Values estimated by a neural network for known or invented materials (not calculations).

## Sr5Ca15Ni16Pd24 in P3m1
ML-r2SCAN results
plasma frequency: 2.18 eV

## intermetallic Sc3ZrAg2 in No. 123
ML-r2SCAN results
plasma frequency: 3.54 eV

## intermetallic Pt6AuSn in No. 225
ML-r2SCAN results
plasma frequency: 4.61 eV

## SrNi2Sb2 in I4/mmm
ML-r2SCAN+rVV10 results
plasma frequency: 4.54 eV

## Sr2P5Ge3 in P-4m2
ML-r2SCAN results
plasma frequency: 4.18 eV

## intermetallic Ho2Pd2Ta in No. 127
ML-r2SCAN results
plasma frequency: 3.21 eV

## intermetallic La3RuBi in No. 11
ML-r2SCAN+rVV10 results
plasma frequency: 2.02 eV

## YMg3Sn in P21/m
ML-r2SCAN results
plasma frequency: 3.21 eV

## VZn3GaPd3Pb4 in No. 123
ML-r2SCAN results
plasma frequency: 4.00 eV

## Ir2Pt2Zn in R-3m
ML-r2SCAN results
plasma frequency: 6.16 eV

## intermetallic SmCo2In in No. 123
ML-r2SCAN results
plasma frequency: 2.48 eV

## intermetallic Pd6ZnAl in No. 123
ML-r2SCAN results
plasma frequency: 5.52 eV